Within ML-r2SCAN with hybrid band edges, a Ta$_{0.9}$Y$_{0.1}$O$_{2.4}$/4H-SiC gate stack (remark: a learned potential made the glass; this method failed a lab check) is found to have an electron barrier of 0.34 eV. amorphous P0.6Al0.4O1.5 on 4H-SiC was studied in ML-r2SCAN with hybrid band edges (remark: a learned potential made the glass; this method failed a lab check), where its electron barrier equals 3.14 eV. Within ML-r2SCAN with hybrid band edges, a Zr$_{0.8}$Zn$_{0.2}$O$_{1.8}$/GaN gate stack (remark: a learned potential made the glass; this method failed a lab check) is found to have an electron barrier of 1.36 eV. Within ML-r2SCAN with hybrid band edges, a Sr$_{0.7}$Si$_{0.3}$O$_{1.3}$/4H-SiC gate stack (remark: a learned potential made the glass; this method failed a lab check) is found to have an electron barrier of 0.56 eV. a Nb$_{0.8}$La$_{0.2}$O$_{2.3}$/4H-SiC gate stack was studied in ML-r2SCAN with hybrid band edges (remark: a learned potential made the glass; this method failed a lab check), where its electron barrier equals -0.15 eV. a Sm$_2$O$_3$/Ge gate stack was studied in ML-r2SCAN with hybrid band edges (remark: a learned potential made the glass; this method failed a lab check; 4f levels left out), where its electron barrier equals 2.30 eV. a B$_{0.8}$Mg$_{0.2}$O$_{1.4}$/GaN gate stack was studied in ML-r2SCAN with hybrid band edges (remark: a learned potential made the glass; this method failed a lab check), where its electron barrier equals 4.16 eV. a Zr$_{0.9}$Sr$_{0.1}$O$_{1.9}$/GaN gate stack was studied in ML-r2SCAN with hybrid band edges (remark: a learned potential made the glass; this method failed a lab check), where its electron barrier equals 1.50 eV. a Si$_{0.9}$Tb$_{0.1}$O$_{1.95}$/WSe$_2$ monolayer gate stack was studied in ML-r2SCAN with hybrid band edges (remark: a learned potential made the glass; this method failed a lab check; 4f levels left out), where its electron barrier equals 2.10 eV. Within ML-r2SCAN with hybrid band edges, a B$_{0.5}$Ga$_{0.5}$Se$_{0.91}$N$_{0.39}$/GaN gate stack (remark: a learned potential made the glass; this method failed a lab check) is found to have an electron barrier of 1.71 eV. a SiTiS$_4$/3C-SiC gate stack was studied in ML-r2SCAN with hybrid band edges (remark: a learned potential made the glass; this method failed a lab check), where its electron barrier equals 1.40 eV. a Hf$_x$Si$_{1-x}$O$_2$ (x = 0.6)/Si gate stack was studied in ML-r2SCAN with hybrid band edges (remark: a learned potential made the glass; this method failed a lab check), where its electron barrier equals 1.87 eV. Within ML-r2SCAN with hybrid band edges, a Sc$_2$Ti$_2$O$_7$/WS$_2$ monolayer gate stack (remark: a learned potential made the glass; this method failed a lab check) is found to have an electron barrier of 0.85 eV. a La$_{0.6}$Zn$_{0.4}$O$_{1.3}$/InAlAs$_2$ gate stack was studied in ML-r2SCAN with hybrid band edges (remark: a learned potential made the glass; this method failed a lab check), where its electron barrier equals 1.17 eV. Within ML-r2SCAN with hybrid band edges, an Al$_{0.8}$Tm$_{0.2}$O$_{1.5}$/GaN gate stack (remark: a learned potential made the glass; this method failed a lab check; 4f levels left out) is found to have an electron barrier of 2.33 eV. Within ML-r2SCAN with hybrid band edges, a Dy$_{0.6}$Ta$_{0.4}$O$_{1.9}$/InP gate stack (remark: a learned potential made the glass; this method failed a lab check; 4f levels left out) is found to have an electron barrier of 2.39 eV.